Estimates, from a fitted model

For each compound: ML-estimated compression modulus [GPa]; ML-estimated Debye θ [K]; ML-estimated maximum zone-centre phonon frequency [cm⁻¹]
Al2 Ge2 O8 Pb1 (C2/c, monoclinic): 73 363 982
KCrTe2: 35.9 213 224
FeAs<sub>0.9</sub>P<sub>0.1</sub>: 127 438 364
P1 Pt3: 227 204 391
K<sub>3</sub>YP<sub>0.05</sub>Sb<sub>1.95</sub>: 20.9 185 206
SrGe4Ru4O2 (I-42m): 141 348 527
C<sub>0.99</sub>Au<sub>0.01</sub>: 311 1608 1445
Cr1 H1 S2: 52 361 1618
Na3VO4: 47.4 427 860
SmH3: 78 400 1472
CrFeCo: 176 461 301
H2 N1: 11.8 340 3485
TaO<sub>0.8</sub>S<sub>0.2</sub>: 262 354 561
Ni1 Pr1 Te3 (Pnma, orthorhombic): 63 207 198
Sc0.6Ce0.4F3.4: 53 348 611
Mn<sub>5</sub>Si<sub>0.28</sub>P<sub>0.72</sub>B<sub>2</sub>: 168 581 670
NdMnAsO<sub>0.92</sub>F<sub>0.08</sub> (P4/nmm, tetragonal): 75 287 417
AgFe2Al9: 109 473 409
Ho2 O7 Pt2: 218 398 686
Li1 N1 O2: 25.7 359 1378
BaYb2S4 (Pnma): 63 254 318
Rb2Al6GeTe12: 18.9 165 392
Ta<sub>0.28</sub>Ti<sub>0.72</sub>: 115 202 263
Gd3 Zn22: 82 335 249
Bi4O3: 69 170 393
Ba2 Ce1 N6 Nb2: 114 373 813
Ba<sub>0.2</sub>Ca<sub>0.8</sub>FeO<sub>2</sub>: 99 412 645
Ba2 Mn1 S5 Tl4: 30.3 154 311
Ag4 Ca1: 70 210 192
Mg1 Mo2 O11 Sc2 Sr1: 92 431 933
Ni2 Re1: 264 428 257
C3 K1: 26.6 282 2333